{"formula": "Si/Si0.5625Ge0.3125Sn0.125 heterojunction on Ge(001)", "xc": "ML-HSE06+SOC", "remark": "this method failed a lab check", "valence-band edge of the first layer above that of the second layer [eV]": -0.25}
{"formula": "HfSiS/1L-ZrSe3 junction", "xc": "ML-r2SCAN+rVV10 with HSE06 band edges", "remark": "this method failed a lab check", "n-type Schottky barrier [eV]": 0.37}
{"formula": "Ni3Ir4Si", "sg": "Pmmm", "case": "(112) surface", "xc": "ML-r2SCAN meta-GGA", "surface energy γ [J/m2]": 2.11}
{"formula": "monoclinic ThP8O18", "sg": "C2/c", "xc": "ML-r2SCAN meta-GGA", "valence-band hole effective mass [m₀]": 4.9}
{"formula": "Pr2Au3Sb5", "sg": "Cmc21", "xc": "ML-r2SCAN meta-GGA", "resistivity ρ at 300 K [μΩ·cm]": 85}
{"formula": "Hf7Tl4BC6", "sg": "P1", "xc": "ML-r2SCAN, quasi-harmonic to first order", "r2SCAN-calculated average linear thermal expansivity at T = 300 K [ppm/°C]": 7.7}
{"formula": "tetragonal Na2UBr6", "sg": "P42/mnm", "xc": "ML-r2SCAN+rVV10", "valence-band hole effective mass [m₀]": 18.4}
{"formula": "P-3m1 ZrTe2(0001) on I4/mmm CaO2(001)", "xc": "ML-r2SCAN+rVV10", "remark": "this method failed a lab check", "work of separation [J/m2]": 0.31}
{"formula": "triclinic tricalcium arsenate (Ca3(AsO4)2)", "sg": "P1", "xc": "ML-r2SCAN meta-GGA", "valence-band hole effective mass [m₀]": 9.1}
{"formula": "BiTi on amorphous HfSiO4", "xc": "ML-r2SCAN meta-GGA", "remark": "a learned potential made the glass; this method failed a lab check", "effective work function [eV]": 4.26}
{"formula": "Sb(0001) on a SrF2(110) substrate", "xc": "ML-r2SCAN+rVV10 with HSE06 band edges", "n-type Schottky barrier [eV]": 5.05}
{"formula": "orthorhombic caesium calcium bromide (CsCaBr3)", "sg": "Pnma", "case": "(101) facet", "xc": "ML-r2SCAN+rVV10", "surface energy γ [J/m2]": 0.30}
{"formula": "C17H18OS2", "sg": "Iba2", "xc": "ML-r2SCAN and r2SCAN+rVV10", "low-frequency dielectric constant": 3.73}
{"formula": "amorphous Sb76Mg18Si6 oxide", "xc": "ML-r2SCAN with HSE06's shift", "remark": "a learned potential made the glass; this method failed a lab check", "predicted Tauc optical gap [eV]": 3.05}
{"formula": "Au", "sg": "Fm-3m", "case": "dilute Ru solute", "xc": "ML-r2SCAN meta-GGA", "solution energy E_sol (elemental solute reference) [eV]": 1.41}
{"formula": "trigonal RaSr2O3", "sg": "P-3m1", "xc": "ML-r2SCAN meta-GGA", "valence-band hole effective mass [m₀]": 1.65}